The following values are all machine-learning estimates of the named functional's results, rather than calculations or measurements. Some random noise has been added.

In the surrogate HSE06 description of the nearest-neighbour pair of an extra Co atom between lattice sites and an interstitial Li atom in monoclinic ZrO2, the neutral binding energy (referenced to the two isolated neutral defects, positive if pairing is favoured) is about 0.5 eV.
The surrogate HSE06 data give the binding energy (energy released when two neutral defects form a neutral pair) for a pair of adjacent defects in monolayer WS2 comprising the C adatom and an added Cu atom on top of the layer as about 0.0 eV.
System: the first-neighbour pair formed by a single Ni interstitial and the B_i defect in 3C-SiC; functional: surrogate HSE06; binding energy (drop in energy from two distant neutral defects to one neutral pair): 1.6 eV.
In this work, the neutral-pair binding energy for the nearest-neighbour pair of H occupying one O site and a single Ag atom replacing Al in α-Al2O3 at the surrogate HSE06 level is 3.52 eV.
If you need the defect-pair binding energy (all species neutral, positive for attraction) for Cl substituting for C immediately neighbouring a single Mn interstitial in SiC (P63mc), surrogate HSE06 gives 1.3 eV.
For reference, the surrogate HSE06 binding energy (neutral pair relative to its separate neutral parts, positive if bound) for Se at a site normally held by O adjacent to interstitial Zn in zircon, ZrSiO4 is 0.0 eV.
